Estimates from a network trained on simulations (not calculations):

Compound & Symmetry & Functional & Maximum theoretical PV efficiency for a 0.5-micrometer-thick absorber (direct absorption only) [%] \\
\hline
monoclinic Na3O12P3Sc2 & Cc & ML-r2SCAN shifted to the HSE06 gap & 0.0 \\
LiCN2H & Pbcm & ML-r2SCAN shifted to the HSE06 gap & 0.0 \\
ordered Mg0.5Cd0.5GaGe2As2P & R3 & ML-r2SCAN shifted to the HSE06 gap & 27.5 \\
Br4Cl3HRb8 & R-3m & ML-r2SCAN+rVV10 shifted to the HSE06 gap & 0.1 \\
ZnMoF6 & P-31c & ML-r2SCAN+U shifted to the HSE06 gap & 1.2 \\
ordered Zr0.5Ti0.5PdSn & Pm & ML-r2SCAN shifted to the HSE06 gap & 13.4 \\
O18SrTi13 & P1 & ML-r2SCAN+U shifted to the HSE06 gap & 26.8 \\
sodium periodate & I4_1/a & ML-r2SCAN shifted to the HSE06 gap & 0.1 \\
Cr2FeO6Sc & R3 & ML-r2SCAN+U shifted to the HSE06 gap & 2.7 \\
Na2Fe4SeO5F8 & P-1 & ML-r2SCAN+U shifted to the HSE06 gap & 1.2 \\
KRb2Sc2P3O12 & Cc & ML-r2SCAN shifted to the HSE06 gap & 0.0 \\
SrCoIrO6 & P312 & ML-r2SCAN shifted to the HSE06 gap & 29.1 \\
BaF6LiSc & P-31c & ML-r2SCAN+U shifted to the HSE06 gap & 0.0 \\
CaZnSiO4 & Pnma & ML-r2SCAN shifted to the HSE06 gap & 0.0 \\
NaYIn2Br6 & R3 & ML-r2SCAN+U shifted to the HSE06 gap & 0.1 \\
OsSSe & P2_13 & ML-r2SCAN shifted to the HSE06 gap & 13.0 \\
CoIn3Mg2Se8 & R-3m & ML-r2SCAN shifted to the HSE06 gap & 23.8 \\
Cs2F6GdNa & I4_1/a & ML-r2SCAN shifted to the HSE06 gap & 0.0 \\
O4ThTi & P2_12_12 & ML-r2SCAN shifted to the HSE06 gap & 0.0 \\
ordered Mg12SbTe10I0.5Br0.5 & Pmm2 & ML-r2SCAN+rVV10 shifted to the HSE06 gap & 7.9 \\
calcium tellurite & Pnma & ML-r2SCAN shifted to the HSE06 gap & 0.0 \\
F4Li2Pb & I-42d & ML-r2SCAN shifted to the HSE06 gap & 0.0 \\
BaLi2Se3SiTe & P1 & ML-r2SCAN+rVV10 shifted to the HSE06 gap & 2.2 \\
Ge6La6O7Rb6S14 & Fdd2 & ML-r2SCAN shifted to the HSE06 gap & 2.5 \\
Hg6PaRb9Ta2Te18 & C2/m & ML-r2SCAN+rVV10 shifted to the HSE06 gap & 23.8 \\
CaF2O7Si2Y2 & P-1 & ML-r2SCAN shifted to the HSE06 gap & 0.0 \\
C19H31ClN2O & P1 & ML-r2SCAN+rVV10 shifted to the HSE06 gap & 0.0 \\
RbLiSeO4 & P31c & ML-r2SCAN shifted to the HSE06 gap & 0.0 \\
InO6PmW & P3m1 & ML-r2SCAN shifted to the HSE06 gap & 0.1 \\
Al4CuInSe8 & P-42m & ML-r2SCAN+rVV10 shifted to the HSE06 gap & 18.6 \\
Cl6CrNa3 & P-31c & ML-r2SCAN+U+rVV10 shifted to the HSE06 gap & 0.0 \\
Ge2Li3S6Sb & Cmcm & ML-r2SCAN+rVV10 shifted to the HSE06 gap & 9.6 \\